Ba2(Si2O4)2·7H2O [C2/c]
functional: ML-r2SCAN+rVV10
incompressibility: 45.4 GPa

U4Zr2SiS5 [C2/m], (010) surface
functional: ML-DFT-r2SCAN
workfunction: 3.11 eV

Mg2OSe [Pmmn]
functional: ML-DFT-r2SCAN
estimated band-gap energy: 3.19 eV

Pb0.47Al0.31Sr0.22O1.16 glass
functional: ML-r2SCAN+rVV10
remark: a learned potential made the glass
formation energy relative to the pure elements: -2.31 eV per atom

Al0.95Ti0.05Ox glass
functional: ML-DFT-r2SCAN
remark: a learned potential made the glass
energy of formation (E_form): -3.11 eV per atom

copper containing dissolved beryllium at 700 kelvin
functional: ML-DFT-r2SCAN
GB segregation free energy: -0.40 eV

CaTi15C12O6 (110) [P4mm]
functional: ML-DFT-r2SCAN
workfunction: 3.81 eV

Na7TaO6 [P3m1]
functional: ML-DFT-HSE06
optical dielectric constant: 2.66